Learned estimates of DFT results.

| crystal | space group | system | theory | remark | result |
|---|---|---|---|---|---|
| Ca23.9Ge22.5Y0.47O20.19N32.94 glass | - | - | ML-r²SCAN+rVV10 | a learned potential made the glass | Young's modulus of elasticity 87 GPa |
| silicon-antimony-selenium glass (3 at.% Si, 16 at.% Sb and 81 at.% Se) | - | - | ML-r²SCAN+D3 | a learned potential made the glass | estimated band gap excluding tail states 1.2 eV |
| Sc31AsO64 | Cm | O vacancy, in the growth that favours it most | ML-r²SCAN with HSE06 band edges | further charges may be stable | E_form (E_F at midgap) 0.4 eV |
| WTe2 (001)/GaF3 (01-12) | - | - | ML-r²SCAN+rVV10 with HSE06 band edges | this method failed a lab check | φ_Bn 0.3 eV |
| In2Ca3O6 | No. 26 | - | ML-r²SCAN | - | shear modulus 60 GPa |
| WGaLaO6 | No. 13 | T/K = 300 | ML-r²SCAN | - | lattice thermal conductivity without isotope scattering 2.8 W/m·K |
| NaSi2O4(OH)·H2O | No. 43 | T/K = 300 | ML-r²SCAN | - | lattice thermal conductivity without isotope scattering 2.5 W/m·K |
| C21H18B | No. 2 | - | ML-r²SCAN+rVV10 | - | m_e* 4 mₑ |
| In3Rh6Fe | No. 11 | - | ML-r²SCAN | - | bulk modulus 189 GPa |
| La12GeO20 | No. 197 | - | ML-HSE | - | static dielectric constant 24 |
| interface of La0.5Y0.5ScO3 with Ba0.5Pb0.5TiO3, strained to YInO3 (001) | - | - | an ML model of a dielectric-dependent hybrid with spin–orbit coupling | this method failed a lab check | VBM of the first layer relative to the second layer -0.9 eV |
| bilayer Hf3Te2 | - | - | ML-r²SCAN+rVV10 | this method failed a lab check | reversible work of separation per unit interface area 0.46 J m⁻² |
| Sr3Te2O9 | No. 167 | T/K = 300 | ML-r²SCAN | - | lattice thermal conductivity without isotope scattering 1.2 W/m·K |
| copper(I) perrhenate | No. 152 | - | ML-r²SCAN+U and HSE06 | - | static dielectric constant 5.0 |
| ZnAg3Y2 | No. 8 | (100)-oriented surface | ML-r²SCAN | - | surface energy 1.1 J m⁻² |
| GaBO3 (10-11) on a SrS2 (001) substrate | - | - | ML-r²SCAN+rVV10 with HSE06 band edges | - | VBM of the film relative to the substrate -3.5 eV |